Provenance: each value below was estimated by a machine-learned model emulating the named method, and none was calculated or measured. Some random noise has been added.

For an empty N lattice site next to an interstitial Mo atom in AlN (remark: all defects neutral), the binding energy at the ML-estimated HSE06 level of theory is 3.8 eV.
Question: For Au(111) in contact with rock salt-type NbN(001) across an interface containing 3.8e14 Cl atoms per square centimetre (remark: this method has passed no lab check, and failed one on pairs that react), what is the separation energy per unit area (after relaxation, impurity kept on the side that minimizes the energy) in ML-estimated r2SCAN+rVV10? Answer: 0.4 J/m².
For the Mo vacancy as a nearest neighbour of substitutional Ni on the Te site in monolayer MoTe2, the ML-estimated HSE06 neutral complex binding energy is about 2.7 eV.
According to ML-estimated r2SCAN, the separation energy per unit area (after relaxation, impurity kept on the side that minimizes the energy) for the Na(110)/N-ended TaN(11-21) (ε-TaN structure) stack with P at a dose of 3.8e14 cm^-2 between the layers (remark: not checked against measurements) equals 1.2 J/m².
For reference, the ML-estimated HSE06 neutral binding energy (referenced to the two isolated neutral defects, positive if pairing is favoured) for the V_Sn defect and the Hf-on-Sn substitution in adjacent positions in the SnO2 (P42/mnm) lattice is -0.3 eV.
With exchange and correlation described by ML-estimated r2SCAN, the interfacial segregation energy for the Bi_Si substitutional defect at an interface site in the Sc3RuC4 (relaxed from COD 4302610)/Si(110) stack (remark: an idealized interface) is about -1.9 eV.
The entry for a single Mo interstitial as a nearest neighbour of Ti on the Zn sublattice in ZnO records the ML-estimated HSE06 neutral binding energy (referenced to the two isolated neutral defects, positive if pairing is favoured) as 0.4 eV.
The binding energy (energy released when two neutral defects form a neutral pair) for crystalline InGaZnO4, with Ga and Zn ordered in rows with Al substituting for Zn sitting right next to substitutional Se on the O site, according to ML-estimated HSE06, is -0.77 eV.
When ZnSe (F-43m) containing the Ru interstitial and one Li atom in place of a host Zn atom as nearest neighbours is treated with ML-estimated HSE06, the binding energy (neutral pair relative to its separate neutral parts, positive if bound) is 2.9 eV.
Note that the ML-estimated HSE06 pair dissociation energy (energy needed to split the neutral pair into isolated neutral defects) for a single H atom replacing C with Ti at an interstitial site as its nearest neighbour in SiC (F-43m) is 3.4 eV.
The ML-estimated HSE06 number for the pair binding energy (energy of the isolated neutral defects minus that of the neutral pair) of the 1NN complex of a single Mn interstitial with Mn occupying one Si site in Si is 2.6 eV.
Turning to S at an interstitial site held at the vacancy-dopant cluster PV in silicon, the ML-estimated HSE06 sequential binding energy (energy with which the preformed neutral cluster holds one further neutral interstitial) amounts to 5.0 eV.
For substitutional Nb on the In site and substitutional Br on the O site in adjacent positions in the InGaZnO4 lattice, the ML-estimated HSE06 neutral-state binding energy is -0.7 eV.
For an interstitial Na atom at the interface of SiGe(001) with an overlayer of Sb (remark: an idealized interface), ML-estimated r2SCAN gives the segregation energy (final minus initial energy as the dopant leaves the semiconductor interior for the best interface site) as about -2.74 eV.
At the ML-estimated r2SCAN level, the segregation energy (dopant energy at the best interface site minus that inside the semiconductor) for the VGe2/Si(001) heterointerface hosting interstitial Cl (remark: an idealized interface) is about -3.92 eV.
